| compound | method | remark | result |
|---|---|---|---|
| monolayer h-BN contacted by Re (0001) | ML-r2SCAN+rVV10 | - | ideal work of separation (unrelaxed) 0.89 J m-2 |
| glassy Bi/W-doped In₂O₃ (16 cation % Bi and 4 cation % W) | ML-r2SCAN+rVV10 | a learned potential made the glass | material density 7.25 g/cm3 |